Estimates, from a fitted model

# ML-estimated highest phonon frequency [wavenumbers]; ML-estimated heat of formation [eV/atom]; ML-estimated bulk modulus [gigapascals]
VFeWO7 = 1012 -2.09 80
Mn3CuGe3H2C = 1052 -0.05 85
AgC$_{2}$K$_{0.6}$Na$_{0.4}$ = 1991 0.32 28.0
NdB$_{3}$ = 1028 -0.56 150
Fe$_{0.69}$Co$_{0.31}$S = 384 -0.54 69
La$_{2}$ZnSnO$_{6}$ = 665 -2.91 152
Na$_{2}$Nd$_{2}$NiBiN$_{3}$ = 675 -0.82 70
NaAuN2 = 1331 0.16 36.7